Formula; Symmetry; Theory; Remark; Result
francium neodymium mercury telluride (FrNdHgTe3); #63; ML-r2SCAN+rVV10; 4f levels left out; predicted minimum vertical gap between the valence and conduction bands 1.3 eV
Fm-3m Mg2Ge(111) on P21/m ZrSe3(001); -; ML-r2SCAN+rVV10; -; interfacial dipole energy -2.0 eV